# Surrogate-model predictions for known or invented materials (not calculations)

## NiSr(SeO3)2 (P21/c)
ML-r²SCAN shifted to the HSE06 gap results
direct absorption coefficient at 589 nm: 0.0 per μm

## KCdInCl6 (P-31c)
ML-r²SCAN+U+rVV10 shifted to the HSE06 gap results
direct absorption coefficient at 589 nm: 0.0 per μm

## CsRb3CuCl6 (C2/m)
ML-r²SCAN+rVV10 shifted to the HSE06 gap results
direct absorption coefficient at 589 nm: 0.0 per μm

## La2SiF2 (P-3m1)
ML-r²SCAN+rVV10 shifted to the HSE06 gap results
direct absorption coefficient at 589 nm: 29.0 per μm

## K6U2Mo4O21 (P-1)
ML-r²SCAN shifted to the HSE06 gap + spin-orbit coupling results
direct absorption coefficient at 589 nm: 0.0 per μm

## NaCa3OsO6 (P2/m)
ML-r²SCAN shifted to the HSE06 gap results
direct absorption coefficient at 589 nm: 0.0 per μm

## Sn3GeBr8 (R-3m)
ML-r²SCAN+U+rVV10 shifted to the HSE06 gap results
direct absorption coefficient at 589 nm: 0.0 per μm

## Cs2SiB4O9 (C2)
ML-r²SCAN shifted to the HSE06 gap results
direct absorption coefficient at 589 nm: 0.0 per μm

## AlAsS4 (I-4)
ML-r²SCAN shifted to the HSE06 gap results
direct absorption coefficient at 589 nm: 0.0 per μm

## Rb2MnSnCl6 (R3)
ML-r²SCAN+U shifted to the HSE06 gap results
direct absorption coefficient at 589 nm: 0.0 per μm

## Rb2HgSiTe4 (I-42m)
ML-r²SCAN+rVV10 shifted to the HSE06 gap results
direct absorption coefficient at 589 nm: 1.6 per μm

## C8H14INO2Si (P21)
ML-r²SCAN+rVV10 shifted to the HSE06 gap results
direct absorption coefficient at 589 nm: 0.0 per μm

## CrTi3Sb2(PO4)6 (P1)
ML-r²SCAN+U shifted to the HSE06 gap results
direct absorption coefficient at 589 nm: 1.0 per μm

## C5H5AgFN3O3 (P21212)
ML-r²SCAN+rVV10 shifted to the HSE06 gap results
direct absorption coefficient at 589 nm: 0.0 per μm

## Ba2AgF6 (Cmce)
ML-r²SCAN shifted to the HSE06 gap results
direct absorption coefficient at 589 nm: 0.0 per μm

## La3Zn3In3Sn2Se11 (Pbcm)
ML-r²SCAN+rVV10 shifted to the HSE06 gap results
direct absorption coefficient at 589 nm: 7.3 per μm

## Ca3MgTe4 (C2)
ML-r²SCAN+rVV10 shifted to the HSE06 gap results
direct absorption coefficient at 589 nm: 0.0 per μm

## As14H18Cl4OsN2 (C2/m)
ML-r²SCAN+rVV10 shifted to the HSE06 gap results
direct absorption coefficient at 589 nm: 0.1 per μm

## Na4LiBeAlF10 (Fmmm)
ML-r²SCAN shifted to the HSE06 gap results
direct absorption coefficient at 589 nm: 0.0 per μm

## N16H20O2 (C2221)
ML-r²SCAN+rVV10 shifted to the HSE06 gap results
direct absorption coefficient at 589 nm: 0.0 per μm

## Sr2YGaO5 (Cmc21)
ML-r²SCAN+rVV10 shifted to the HSE06 gap results
direct absorption coefficient at 589 nm: 0.0 per μm

## TaNbS2N2 (C2/m)
ML-r²SCAN shifted to the HSE06 gap results
direct absorption coefficient at 589 nm: 12.6 per μm

## Li3Zn5Ag2Br15 (P21)
ML-r²SCAN+rVV10 shifted to the HSE06 gap results
direct absorption coefficient at 589 nm: 0.0 per μm

## MgCoTi2V3(CrO4)6 (P1)
ML-r²SCAN+U shifted to the HSE06 gap results
direct absorption coefficient at 589 nm: 6.0 per μm

## Fr5AgO2S (Fddd)
ML-r²SCAN+rVV10 shifted to the HSE06 gap results
direct absorption coefficient at 589 nm: 0.1 per μm

## InAlS2 (I-4m2)
ML-r²SCAN shifted to the HSE06 gap results
direct absorption coefficient at 589 nm: 5.4 per μm

## K4LiHS4 (R3)
ML-r²SCAN+rVV10 shifted to the HSE06 gap results
direct absorption coefficient at 589 nm: 0.0 per μm

## KLiH2Cl4 (I422)
ML-r²SCAN shifted to the HSE06 gap results
direct absorption coefficient at 589 nm: 0.0 per μm

## Rb2AsO3F (I4mm)
ML-r²SCAN+rVV10 shifted to the HSE06 gap results
direct absorption coefficient at 589 nm: 0.0 per μm

## Na2GeCuH6 (P-3m1)
ML-r²SCAN shifted to the HSE06 gap results
direct absorption coefficient at 589 nm: 0.0 per μm

## Fr2LiF3 (Immm)
ML-r²SCAN shifted to the HSE06 gap results
direct absorption coefficient at 589 nm: 0.0 per μm

## Y7AlVTe4As4Se6 (I41md)
ML-r²SCAN+rVV10 shifted to the HSE06 gap results
direct absorption coefficient at 589 nm: 12.0 per μm